Rough figures, taken from calculations and perturbed at random

Calculations on a C–Hf defect pair (C_O–Hf_Al) in alpha-Al2O3 with approximate HSE (remark: C_O–Hf_Al(+5) may not be converged; C_O–Hf_Al(+4) may not be converged; the host may rearrange around C_O–Hf_Al(+4); the host may rearrange around C_O–Hf_Al(+5)) yield a (+5/+4) thermodynamic transition level below the conduction band edge of 6.81 eV. With approximate r²SCAN, we obtain for K_i migration in zinc blende ZnTe (+1 charge state) (remark: The lowest form's or the saddle's largest moves, in the smaller cell and then in HSE06, add up to over 0.8 Å, so HSE06's value is less sure) a three-dimensional migration energy of 1.3 eV. Calculations on Pt_i migration in ordered ferroelectric Hf0.5Zr0.5O2 (+2 charge state) with approximate r²SCAN yield a migration energy along [1 0 0] of 2.39 eV. Calculations on an In–N defect pair (In_Ga–N_As) in zinc blende GaAs with approximate HSE yield a pairing energy (neutral defects, isolated defects minus complex) of 0.41 eV. Calculations on a Sc–Sr defect pair (Sc_Hf–Sr_Hf) in polar orthorhombic HfO2 (space group #29) with approximate HSE (remark: the host may rearrange around Sc_Hf–Sr_Hf(+2); the host may rearrange around Sr_Hf(+2)) yield a pairing energy ((Sc_Hf-Sr_Hf)^{+2} from Sc_Hf^{0} + Sr_Hf^{+2}, isolated defects minus complex) of 0.37 eV. With approximate HSE, we obtain for Bi on Si's site next to interstitial Si in diamond cubic Si (space group Fd-3m) a pairing energy ((Bi_Si-Si_i)^{0} from Bi_Si^{+1} + Si_i^{-1}, isolated defects minus complex) of 0.66 eV. With approximate HSE, we obtain for a C–Ge defect pair (C_N–Ge_Al) in wurtzite AlN a (0/-2) thermodynamic transition level below the conduction band edge of -0.09 eV. Calculations on Mg_i migration in bulk 2H-MoS2 (+2 charge state) with approximate HSE yield a migration energy in the (0 0 1) plane of 0.76 eV.